Machine-learning estimates, not calculations

ML-estimated HSE06 run on rutile SnO2 (P42/mnm), nearest-neighbor pair of an Y_Sn substitution and a Nb_Sn substitution finished: charge-conserving binding energy for Nb_Sn(+1) + Y_Sn(-1) → Nb_Sn–Y_Sn(0) = 0.77 eV
ML-estimated HSE06 run on wurtzite AlN, nearest-neighbor pair of a manganese atom occupying an aluminum site and a gallium atom occupying an aluminum site finished: binding energy with pair and constituents neutral = 0.01 eV
ML-predicted HSE06 run on monoclinic ZrO2 (P21/c), P substituting for Zr in the first coordination shell of one Mn atom in an interstitial position finished: binding energy (positive if they attract) (P_Zr(-3) + Mn_i(-1) → P_Zr–Mn_i(-4)) = 1.15 eV
ML-HSE06 run on monoclinic HfO2 (P21/c), complex of Re substituting for Hf and an extra, interstitial K atom finished: binding energy evaluated at mid-gap = -0.04 eV
surrogate HSE06 run on silicon, interstitial Co next to interstitial Mn finished: pair binding energy for a Fermi level at the conduction band's bottom = 0.75 eV
ML-predicted HSE06 run on β-Ga2O3 (C2/m), Nb in place of one Ga atom beside a Be atom occupying a Ga site finished: pair binding energy for a Fermi level at the conduction band's bottom = 0.15 eV
ML-HSE06 run on β-Si3N4, complex of Y replacing a Si atom and an extra, interstitial C atom finished: neutral complex dissociation energy = 2.69 eV
ML-HSE06 run on α-quartz SiO2 (P3221), Se_O-Cr_i complex finished: charge-neutral pair binding energy = 0.58 eV
ML-predicted HSE06 run on θ-Al2O3, complex of Mg on the Al site and Te on the O site finished: neutral binding energy = 2.29 eV
surrogate HSE06 run on c-In2O3, nearest-neighbour configuration of an interstitial Mn atom and one Cd atom in place of a host In atom finished: binding energy of the neutral pair = 2.6 eV
ML-estimated HSE06 run on 4H-SiC (P63mc), As on Si's site next to interstitial vanadium (V, which isn't a vacancy) finished: Eb for As_{Si} (q = +1) + vanadium_{i} (q = -1) ⇌ (As_{Si}-vanadium_{i}) (q = 0) (> 0 is attractive) = 0.85 eV
ML-estimated HSE06 run on C (Fd-3m), one Cl atom in place of a host C atom directly beside a single H interstitial finished: binding energy for Cl_C(+2) + H_i(0) → Cl_C–H_i(+2) = 3.31 eV
ML-HSE06 run on wurtzite ZnO (P63mc), F_O-Y_Zn complex finished: energy lowering upon pairing, F_O(+1) + Y_Zn(+1) → F_O–Y_Zn(+2) = -0.54 eV
surrogate HSE06 run on CuAu-I ordered InGaAs2 (P-4m2), Ge_In substitutional defect paired with the Cl-on-As substitution at nearest-neighbour distance, an ordered alloy finished: binding energy at E_F = the valence band's top = -0.74 eV
ML-HSE06 run on hexagonal GeO2, interstitial H atom in the first coordination shell of substitutional Ti on the Ge site finished: binding energy of the pair in charge state +1 = 0.15 eV
estimated HSE06 run on ZnTe (F-43m), complex of Sr replacing a Zn atom and a H interstitial finished: association energy for Sr_Zn(0) + H_i(-1) → Sr_Zn–H_i(-1) = 0.19 eV